Neural-network predictions for known or invented materials:

Calculations on Fe2Te3Se (space group Pm) with ML-r²SCAN yield a Drude plasma frequency of 2.34 eV.
With ML-r²SCAN, we obtain for Nb3Sc2Si4 (space group Cc) a Drude plasma frequency of 2.14 eV.
With ML-r²SCAN, we obtain for Pd8Sn8VTa3 (space group I4/m) a Drude plasma frequency of 2.35 eV.
With ML-r²SCAN, we obtain for Ga3InPd4 (space group R3) a Drude plasma frequency of 4.67 eV.
With ML-r2SCAN+rVV10, we obtain for GaY2S (space group I4_1/amd) a Drude plasma frequency of 2.90 eV.
Calculations on CuRh5W4 (space group Pmmm) with ML-r²SCAN yield a Drude plasma frequency of 5.94 eV.
With ML-r²SCAN, we obtain for InScY10O12 (space group P4mm) a Drude plasma frequency of 2.97 eV.
Calculations on RhPtFe6 (space group P4/mmm) with ML-r²SCAN yield a Drude plasma frequency of 5.61 eV.